## cubic BaS (100) grown on orthorhombic BaCO$_3$ (101)
ML-r²SCAN+rVV10 results
remark: this method failed a lab check
work of separation: 0.5 J/m²

## cubic ErMg (111) grown on rhombohedral GaF$_3$ (10$\bar{1}$4), lattice match 2
ML-r²SCAN+rVV10 results
remark: this method failed a lab check
work of separation: 3.6 J/m²

## monoclinic Al$_2$Ge$_2$O$_7$ (110) grown on tetragonal BaCu$_2$O$_2$ (112)
ML-r²SCAN+rVV10 results
remark: this method failed a lab check
work of separation: 1.3 J/m²

## cubic LaTe (100) grown on tetragonal FePt (001)
ML-r²SCAN+rVV10 results
remark: this method failed a lab check
work of separation: 2.5 J/m²

## cubic Ag$_2$MoO$_4$ (111) grown on cubic Mg$_2$Ge (111)
ML-r²SCAN+rVV10 results
remark: this method failed a lab check
work of separation: 1.9 J/m²

## P41212 Ti5Si4(001) on P4/nmm NdSF(001)
ML-r²SCAN+rVV10 results
remark: this method failed a lab check
work of separation: 1.6 J/m²

## cubic LuPd (100) grown on monoclinic ZnWO$_4$ (010)
ML-r²SCAN+rVV10 results
remark: this method failed a lab check
work of separation: 2.5 J/m²

## hexagonal GdInO$_3$ (10$\bar{1}$0) grown on hexagonal ZnO (10$\bar{1}$0)
ML-r²SCAN+rVV10 results
remark: this method failed a lab check
work of separation: 1.7 J/m²